Estimated by a model fitted to DFT

w-AlN, As in place of one N atom next to Mg replacing an Al atom
functional: ML-HSE06
defect-pair binding energy for As_N(0) + Mg_Al(-1) → As_N–Mg_Al(-1): -0.12 eV

silicon, interstitial Mg atoms with charge 0
functional: ML-predicted HSE06
activation energy for migration: 1.31 eV

theta-Al2O3 [C2/m], B_Al-H_i pair
functional: surrogate HSE06
energy released by the reaction B_Al(0) + H_i(+1) → B_Al–H_i(+1): 0.64 eV

monoclinic HfO2, first-neighbour pair formed by P at a site normally held by Hf and the Zr_Hf substitutional defect
functional: ML-predicted HSE06
binding energy in the neutral charge state: 0.04 eV

4H-SiC, N on C's site next to Na on C's site
functional: estimated HSE06
remark: shallow levels aren't counted
0/-1 thermodynamic level (from VBM): 1.82 eV

wurtzite GaN, nearest-neighbour configuration of the Cu_Ga substitutional defect and Hf at a site normally held by Ga
functional: ML-HSE06
remark: shallow levels aren't counted
transition level above valence band (+1/0): 0.25 eV

quartz-type GeO2, Sn_Ge-Co_i pair
functional: ML-estimated HSE06
remark: shallow levels aren't counted
CBM-referenced depth of ε(+1/-1): 0.83 eV

cubic GaP, Hf atom occupying a Ga site next to Na substituting for Ga
functional: estimated HSE06
complex binding energy for total charge 0: 0.5 eV

monoclinic ZrO2, indium on the zirconium site paired with a chromium atom at an interstitial site
functional: ML-predicted HSE06
energy released by the reaction In_Zr(-1) + Cr_i(0) → In_Zr–Cr_i(-1): 0.26 eV

h-BN, nearest-neighbor pair of a Nb_B substitution and N replacing a B atom
functional: surrogate HSE06
neutral-state association energy: 1.55 eV

anatase TiO2, Ge_Ti substitutional defect with one Cr atom in an interstitial position as its nearest neighbour
functional: estimated HSE06
remark: shallow levels aren't counted
+3/+2 level, VBM-referenced: 2.17 eV

Ga2O3 [C2/m], vacancy-mediated Se diffusion, β-phase, on O's site, paired with a vacancy of O, charge +2
functional: estimated HSE06
hopping barrier for long-range diffusion: 2.41 eV

Hf0.5Zr0.5O2 in hafnia's polar orthorhombic form, with Hf and Zr in alternate (001) planes, nearest-neighbor pair of an O_i interstitial and substitutional Li on the Zr sublattice
functional: estimated HSE06
remark: shallow levels aren't counted
-3/-5 level, VBM-referenced: 2.81 eV

cubic Sc2O3 [Ia-3], substitutional Ge on the Sc site as a nearest neighbour of Cd substituting for Sc
functional: surrogate HSE06
association energy for Cd_Sc(0) + Ge_Sc(+1) → Cd_Sc–Ge_Sc(+1): 0.29 eV

diamond, Ni on the C site beside Cl at a C site
functional: ML-estimated HSE06
equilibrium binding energy at the conduction band's bottom: 3.1 eV

zinc-blende AlAs [F-43m], C in place of one As atom next to a Cu atom at an interstitial site
functional: ML-predicted HSE06
pair binding energy (C_As(-1) + Cu_i(+1) → C_As–Cu_i(0)): 0.64 eV

α-quartz SiO2, extra, interstitial K atom beside a Cu atom at an interstitial site
functional: estimated HSE06
remark: shallow levels aren't counted
+3/+2 charge-state transition energy above the VBM: 0.94 eV

fluorite CaF2, P_F-N_i complex
functional: surrogate HSE06
remark: shallow levels aren't counted
thermodynamic charge transition level (+2/+1) from the valence band: 3.82 eV

bixbyite In2O3, Ag_In-Si_In pair
functional: surrogate HSE06
remark: shallow levels aren't counted
0/-1 level, VBM-referenced: 1.3 eV

zinc-blende ZnSe, interstitially diffusing Cr, q = +1
functional: surrogate r2SCAN
long-range migration barrier: 0.49 eV

wurtzite ZnO, Y substituting Zn and migrating via a Zn vacancy with charge -1
functional: ML-r2SCAN
migration barrier: 1.28 eV